- Na2Ta4O11 in R-3c, W on Ta's site: ML-HSE06 (remark: further charges may be stable) (+1/0) thermodynamic transition level above the valence band edge 3.89 eV
- LaSnAgTe₃ in Cmcm, Sr substitutional on Ag: ML-r2SCAN+rVV10 with HSE06 band edges (remark: further charges may be stable) (+1/0) thermodynamic transition level above the valence band edge 1.12 eV
- ZnSnAsP in I2₁2₁2₁, P-site vacancy: ML-DD-RSH-CAM (remark: further charges may be stable) (+1/0) thermodynamic transition level above the valence band edge 0.46 eV
- Y₂PtO₄ in Pbam, Pt-on-Y antisite: ML-HSE06 (remark: further charges may be stable) (+1/0) thermodynamic transition level above the valence band edge 0.44 eV
- Li2SnTeO6 in P-31c, In on Te's site: ML-HSE06 (remark: further charges may be stable) (+1/0) thermodynamic transition level above the valence band edge 0.92 eV
- Y₃Cu₃Sb₄ in I4̄3d, Te substitutional on Sb: ML-r2SCAN with HSE06 band edges (remark: further charges may be stable) (+1/0) thermodynamic transition level above the valence band edge 0.62 eV
- MgO in Fm3̄m, Li substitutional on Mg: ML-PBE0 (remark: further charges may be stable) (+1/0) thermodynamic transition level above the valence band edge 0.24 eV
- Cu₂SiTe₃ in Cc, Mg substitutional on Cu: ML-r2SCAN+rVV10 with HSE06 band edges (remark: further charges may be stable) (+1/0) thermodynamic transition level above the valence band edge 0.82 eV
- Ca₅Sn₂S₉ in Pccm, Ca-on-S antisite: ML-r2SCAN with HSE06 band edges (remark: further charges may be stable) (+1/0) thermodynamic transition level above the valence band edge 1.88 eV
- AgMg₂InTe₄ in I4̄2m, Sn substitutional on In: ML-HSE06 (remark: further charges may be stable) (+1/0) thermodynamic transition level above the valence band edge 1.31 eV
- ordered ZnTe₀.₅Se₀.₅ in R3m, Fe substitutional on Zn: ML-r2SCAN+rVV10 with HSE06 band edges (remark: further charges may be stable) (+1/0) thermodynamic transition level above the valence band edge 0.21 eV
- Nb2Pd3Se8 in Pbam, F on Se's site: ML-HSE06 (remark: further charges may be stable) (+1/0) thermodynamic transition level above the valence band edge 0.65 eV
- MgS in Fm3̄m, Si substitutional on S: ML-HSE06 (remark: further charges may be stable) (+1/0) thermodynamic transition level above the valence band edge 1.74 eV
- ordered W₀.₅Mo₀.₅S₂ in P6̄m2, Li interstitial: ML-DD-RSH-CAM (remark: further charges may be stable) (+1/0) thermodynamic transition level above the valence band edge 1.25 eV
- TiSn₁₅S₃₂ in R3̄m, Ti-on-Sn antisite: ML-HSE06 (remark: further charges may be stable) (+1/0) thermodynamic transition level above the valence band edge 0.03 eV
- AgInSe₂ in P4̄m2, In-on-Ag antisite: ML-r2SCAN with HSE06 band edges (remark: further charges may be stable) (+1/0) thermodynamic transition level above the valence band edge 0.71 eV
- AlN in Fm-3m, Si on N's site: ML-r2SCAN with HSE06 band edges (remark: further charges may be stable) (+1/0) thermodynamic transition level above the valence band edge 2.01 eV
- Cr2S3 in P21/m, Cr vacancy: ML-r2SCAN with HSE06 band edges (remark: further charges may be stable) (+1/0) thermodynamic transition level above the valence band edge 0.30 eV
- wurtz-stannite Ag₂CdGeS₄, Sr substitutional on Ag: ML-HSE06 (remark: further charges may be stable) (+1/0) thermodynamic transition level above the valence band edge 1.74 eV
- Ga(IO3)3 in P63, interstitial H: ML-r2SCAN with HSE06 band edges (remark: further charges may be stable) (+1/0) thermodynamic transition level above the valence band edge 3.16 eV
- GdCr₃Ag₃BiO₉ in C2/c, Cl substitutional on O: ML-HSE06 (remark: further charges may be stable) (+1/0) thermodynamic transition level above the valence band edge 2.24 eV
- BaAsSe₃ in P2₁/c, N substitutional on Se: ML-HSE06 (remark: further charges may be stable) (+1/0) thermodynamic transition level above the valence band edge 0.72 eV
- AsSF₃ in P4̄, native F interstitial: ML-r2SCAN+rVV10 with HSE06 band edges (remark: further charges may be stable) (+1/0) thermodynamic transition level above the valence band edge 1.44 eV
- ScAlCO in P6₃mc, B substitutional on C: ML-DD-RSH-CAM (remark: further charges may be stable) (+1/0) thermodynamic transition level above the valence band edge 0.43 eV
- ordered MgSe₀.₇₅S₀.₂₅ in Pmn2₁, Dy substitutional on Mg: ML-r2SCAN+rVV10 with HSE06 band edges (remark: further charges may be stable; 4f levels left out) (+1/0) thermodynamic transition level above the valence band edge 3.47 eV
- AgGaSiS₄ in I4̄, vanadium substitutional on Ga: ML-DD-RSH-CAM (remark: further charges may be stable) (+1/0) thermodynamic transition level above the valence band edge 0.49 eV
- Ge₃N₄ in P6₃/m, native Ge interstitial: ML-DD-RSH-CAM (remark: further charges may be stable) (+1/0) thermodynamic transition level above the valence band edge 4.25 eV
- ordered AlAs₀.₅P₀.₅ in R3m, P-on-Al antisite: ML-HSE06 (remark: further charges may be stable) (+1/0) thermodynamic transition level above the valence band edge 1.43 eV
- La₃Mo₄O₁₆F in P1̄, H substitutional on O: ML-r2SCAN with HSE06 band edges (remark: further charges may be stable) (+1/0) thermodynamic transition level above the valence band edge 3.94 eV
- BaMo₄O₈(PO₄)₂ in I4̄2m, vanadium substitutional on Mo: ML-r2SCAN with HSE06 band edges (remark: further charges may be stable) (+1/0) thermodynamic transition level above the valence band edge 0.84 eV
- BaAl₂Si₂O₈ in P2₁/m, O-site vacancy: ML-DD-RSH-CAM (remark: further charges may be stable) (+1/0) thermodynamic transition level above the valence band edge 4.83 eV
- RbPt₂S₃ in R3̄m, Cl substitutional on S: ML-HSE06 (remark: further charges may be stable) (+1/0) thermodynamic transition level above the valence band edge 1.17 eV